CsBiMgSe₃ (Cmcm, #63) by ML-r²SCAN → bulk modulus K 24 GPa
amorphous Si81C19 oxynitride with 18% N by ML-r2SCAN with HSE06's shift (remark: a learned potential made the glass; this method failed a lab check) → estimated Tauc band gap 5.2 eV
a-Ge₀.₀₇As₀.₅₁Se₀.₄₂ by ML-r2SCAN+D3 (remark: a learned potential made the glass) → formation energy 0.0 eV atom⁻¹
YAl₇N₈ (Cm, #8), nitrogen-site tellurium (Te(N)) by an ML model of the study of a defect (r2SCAN, against HSE06's band edges, with one trapped carrier's self-interaction removed) (remark: further charges may be stable) → mid-gap defect formation energy in the most favourable chemical-potential limit 3.3 eV
LaYGeSeO₄ (P6₃/mmc, #194), neutral germanium vacancy (V(Ge)), μ_Ge at the Ge-rich limit by ML-r²SCAN → formation energy 5.2 eV
(110)-oriented ZnPO₂N surface (Cmc2₁, #36) by ML-r²SCAN → E_surf 0.9 J m-2
Cs₂CdSiTe₂O₂ (P1̄, #2), neutral cesium vacancy (V(Cs)), μ_Cs at the Cs-rich limit by ML-r2SCAN+rVV10 → formation energy 3.8 eV
Nb₅Ge (P3̄c1, #165) by ML-r²SCAN → ΔH_f -0.2 eV atom⁻¹
amorphous Ge18Te63S19 by ML-r2SCAN+D3 (remark: a learned potential made the glass) → estimated E_g excluding tail states 1.1 eV
Bi₇B₂Pd₂W (P3̄m1, #164) by ML-r²SCAN → estimated band gap 0.0 eV
Ra6Sr4Zr5Ti2Sn3O30 (Pmma) by ML-r²SCAN → optical dielectric constant 4.5
a-Al₀.₆₉Si₀.₁₄Ta₀.₁₁Ti₀.₀₆O₁.₇₁ by an ML model of a learned potential → dens. 3.5 g/cm3
Al₀.₂₅Ga₀.₇₅As₀.₁₂₅P₀.₈₇₅/Si₁₋ₓSnₓ (x = 0.125) heterostructure, coherently strained to (001)-oriented Al₀.₅Ga₀.₅P by ML-HSE06 + spin-orbit coupling (remark: this method failed a lab check) → conduction band offset (Si₀.₈₇₅Sn₀.₁₂₅ relative to Al₀.₂₅Ga₀.₇₅As₀.₁₂₅P₀.₈₇₅) -0.5 eV
KₓNa₁₋ₓNbO₃ (x = 0.5)/AgTaO₃ heterostructure, coherently strained to (001)-oriented KTaO₃ by an ML model of a dielectric-dependent hybrid + spin-orbit coupling (remark: this method failed a lab check) → conduction band offset (AgTaO₃ relative to K₀.₅Na₀.₅NbO₃) 0.7 eV
Sb(0001)/1L PdS₂ junction by ML-r2SCAN+rVV10 → unrelaxed interfacial cleavage energy 0.3 J m-2
CuInTe₂(110) [I4̄2d]/BaS(100) [Fm3̄m] interface by ML-r2SCAN+rVV10 (remark: this method failed a lab check) → interface separation energy 0.4 J m-2